Properties predicted by machine learning for possibly hypothetical materials (not simulated directly):

We ran ML-r2SCAN+rVV10 with HSE06 band edges on the NiSi2(111)/1L PtTe2 junction (remark: this method failed a lab check) and found that its n-type Schottky barrier height is 0.81 eV.

We ran ML-r2SCAN+rVV10 with HSE06 band edges on the Ru(0001)/1L WSSe (Se side down) junction (remark: this method failed a lab check) and found that its n-type Schottky barrier height is 0.98 eV.

When monolayer Sb2Te3 on Ru(10-11) is calculated with ML-r2SCAN+rVV10 with HSE06 band edges (remark: this method failed a lab check), the n-type Schottky barrier height is -0.17 eV.

We ran ML-r2SCAN+rVV10 with HSE06 band edges on the Ti2CCl2/1L GeSe junction (remark: this method failed a lab check) and found that its n-type Schottky barrier height is 1.42 eV.

We ran ML-r2SCAN+rVV10 with HSE06 band edges on monolayer arsenene on Ag(100) (remark: this method failed a lab check) and found that its n-type Schottky barrier height is 0.55 eV.

When the IrTe2/1L ZrNCl junction is calculated with ML-r2SCAN+rVV10 with HSE06 band edges (remark: this method failed a lab check), the n-type Schottky barrier height is 0.45 eV.

We ran ML-r2SCAN+rVV10 with HSE06 band edges on monolayer MoTe2 on Ta2Se (remark: this method failed a lab check) and found that its n-type Schottky barrier height is 0.30 eV.

We ran ML-r2SCAN+rVV10 with HSE06 band edges on the Fe(110)/1L Bi2Te3 junction (remark: this method failed a lab check) and found that its n-type Schottky barrier height is -0.71 eV.

When the Ta2Se/1L MoSSe (Se side down) junction is calculated with ML-r2SCAN+rVV10 with HSE06 band edges (remark: this method failed a lab check), the n-type Schottky barrier height is 0.41 eV.

When the Ca2N/1L PtS2 junction is calculated with ML-r2SCAN+rVV10 with HSE06 band edges (remark: this method failed a lab check), the n-type Schottky barrier height is 0.90 eV.

We ran ML-r2SCAN+rVV10 with HSE06 band edges on monolayer GeS on Co(0001) (remark: this method failed a lab check) and found that its n-type Schottky barrier height is 1.02 eV.

We ran ML-r2SCAN+rVV10 with HSE06 band edges on monolayer GeSe on Cd(10-10) (remark: this method failed a lab check) and found that its n-type Schottky barrier height is 0.76 eV.

When the Cu3Au(111)/1L MoSe2 junction is calculated with ML-r2SCAN+rVV10 with HSE06 band edges (remark: this method failed a lab check), the n-type Schottky barrier height is 0.63 eV.

We ran ML-r2SCAN+rVV10 with HSE06 band edges on the Ti(10-11)/1L PtTe2 junction (remark: this method failed a lab check) and found that its n-type Schottky barrier height is 1.17 eV.

When the TiC(100)/1L SnSe2 junction is calculated with ML-r2SCAN+rVV10 with HSE06 band edges (remark: this method failed a lab check), the n-type Schottky barrier height is 0.08 eV.

We ran ML-r2SCAN+rVV10 with HSE06 band edges on the CuZn(110)/1L BiOBr junction (remark: this method failed a lab check) and found that its n-type Schottky barrier height is -0.25 eV.

When the Ti(0001)/1L InSe junction is calculated with ML-r2SCAN+rVV10 with HSE06 band edges (remark: this method failed a lab check), the n-type Schottky barrier height is 0.99 eV.

When monolayer PtSe2 on ZrC(100) is calculated with ML-r2SCAN+rVV10 with HSE06 band edges (remark: this method failed a lab check), the n-type Schottky barrier height is 0.49 eV.

We ran ML-r2SCAN+rVV10 with HSE06 band edges on the VS2/1L MoSSe (Se side down) junction (remark: this method failed a lab check) and found that its n-type Schottky barrier height is 1.66 eV.

We ran ML-r2SCAN+rVV10 with HSE06 band edges on the PdTe2/1L SnSe junction (remark: this method failed a lab check) and found that its n-type Schottky barrier height is 1.09 eV.

We ran ML-r2SCAN+rVV10 with HSE06 band edges on the Nb(110)/1L MoSSe (Se side down) junction (remark: this method failed a lab check) and found that its n-type Schottky barrier height is 0.88 eV.

We ran ML-r2SCAN+rVV10 with HSE06 band edges on monolayer Bi2Te3 on Ir(111) (remark: this method failed a lab check) and found that its n-type Schottky barrier height is -0.59 eV.

When the Au(111)/1L PtSe2 junction is calculated with ML-r2SCAN+rVV10 with HSE06 band edges (remark: this method failed a lab check), the n-type Schottky barrier height is 0.80 eV.

When the IrO2(110)/1L SnO junction is calculated with ML-r2SCAN+rVV10 with HSE06 band edges (remark: this method failed a lab check), the n-type Schottky barrier height is 2.24 eV.

We ran ML-r2SCAN+rVV10 with HSE06 band edges on monolayer PtTe2 on Pd(111) (remark: this method failed a lab check) and found that its n-type Schottky barrier height is 1.03 eV.

We ran ML-r2SCAN+rVV10 with HSE06 band edges on the RuO2(110)/1L ZrSe3 junction (remark: this method failed a lab check) and found that its n-type Schottky barrier height is 0.58 eV.

When the ZrN(100)/1L α-In2Se3 (octahedral In down) junction is calculated with ML-r2SCAN+rVV10 with HSE06 band edges (remark: this method failed a lab check), the n-type Schottky barrier height is -0.46 eV.

We ran ML-r2SCAN+rVV10 with HSE06 band edges on the Au(100)/1L WSSe (S side down) junction (remark: this method failed a lab check) and found that its n-type Schottky barrier height is 0.66 eV.

We ran ML-r2SCAN+rVV10 with HSE06 band edges on monolayer ZrNCl on TiC(100) (remark: this method failed a lab check) and found that its n-type Schottky barrier height is 0.20 eV.

When the Al(110)/1L SnSe junction is calculated with ML-r2SCAN+rVV10 with HSE06 band edges (remark: this method failed a lab check), the n-type Schottky barrier height is 0.58 eV.

We ran ML-r2SCAN+rVV10 with HSE06 band edges on the VSe2/1L phosphorene junction (remark: this method failed a lab check) and found that its n-type Schottky barrier height is 1.17 eV.

We ran ML-r2SCAN+rVV10 with HSE06 band edges on the ZrSiS/1L SnSe2 junction (remark: this method failed a lab check) and found that its n-type Schottky barrier height is 0.21 eV.